compound & space group & system & functional & remark & result \\
\hline
Cu2MgRh4S8 & R-3m & (11-23)-oriented surface & ML-r2SCAN & - & surface energy 0.93 J m⁻² \\
orthorhombic Ru2Si3 & - & B_Si & ML-DD-RSH-CAM & further charges may be stable & charge-state transition level (0/−) referenced to the VBM 0.00 eV \\
Ba2UO5 & P2_1/c & (0 1 0)-oriented surface & ML-r2SCAN & - & surface energy 0.66 J m⁻² \\
Cr(110) on BeO(10−10) (wurtzite structure) & - & - & ML-r2SCAN+rVV10 & this method failed a lab check & work of separation 1.05 J m⁻² \\
Mg3SiPN5 & P2_12_12_1 & (0 0 1)-oriented surface & ML-r2SCAN & - & surface energy 1.86 J m⁻² \\
P63/mmc Ta2GaC(0001) on P63mc GaN(11-20) & - & - & ML-r2SCAN+rVV10 & this method failed a lab check & work of separation 3.54 J m⁻² \\
Ca0.5Pb0.5HfO3/SrZrO3 on K0.5Na0.5TaO3(001) & - & - & an ML model of a dielectric-dependent hybrid+SOC & this method failed a lab check & VBM of the first layer relative to the second layer 1.57 eV \\
CsCa23Zr3TaO32 & Fmm2 & - & ML-r2SCAN+D4 & - & K0 98 GPa \\